Properties predicted by machine learning for possibly hypothetical materials (not simulated directly).

According to ML-r2SCAN+U, the (10-1) surface of Cu3Si2Ta2O12 (C2/m) has a specific surface energy of 1.1 J m⁻².

At the ML-DFT-PBEsol level, CuSn9Ge3Rh3 (P4/mmm) shows an electron-phonon resistivity at 300 K of 43 μΩ cm.

According to ML-DFT-r2SCAN, antimony sulfate (R-3) has a clamped-ion permittivity ε_∞ computed with the r2SCAN functional of 3.1.

At the ML-PBEsol+U level, Fe17H6O27 (C2) shows a clamped-ion dielectric permittivity ε(∞) of 6.3.